# Values estimated by a neural network for known or invented materials (not first-principles results)

compound  symmetry  case  functional  remark  result
Na0.5Ag0.5NbO3/LaAl0.5In0.5O3 heterojunction, (001) orientation, at the in-plane lattice constant of K0.5Ag0.5SbO3  -  -  an ML model of a dielectric-dependent hybrid with spin–orbit coupling  this method failed a lab check  valence band lineup (first layer measured from the second layer) 0.78 eV
In0.6875Ga0.3125As/GaSb heterojunction, (001) orientation, at the in-plane lattice constant of AlAs0.25Sb0.75  -  -  ML-HSE06 with spin–orbit coupling  this method failed a lab check  valence band lineup (first layer measured from the second layer) -0.58 eV
CrMo/a-HfO2 gate stack  -  -  ML-r2SCAN  a learned potential made the glass; this method failed a lab check  EWF 3.87 eV
Co2Pd5S2Si  I4/mmm  -  ML-r2SCAN  -  enthalpy of formation -0.33 eV/atom
amorphous Ge28Ga8Se64  -  -  ML-r²SCAN with HSE06's shift  a learned potential made the glass; this method failed a lab check  predicted Tauc gap energy ET 1.48 eV
B2ErO6Y(1 1 0) surface  Pmc21  -  ML-r2SCAN  4f levels left out  IP 6.20 eV
MnPd12Zn3  C2/m  Zn/Pd site exchange, charge: 0  ML-r2SCAN  -  energy cost of swapping two nearby atoms 0.06 eV
Al(100) on top of La2Si2O7(011)  -  -  ML-r²SCAN+rVV10 with HSE06 band edges  this method failed a lab check  φBn 3.49 eV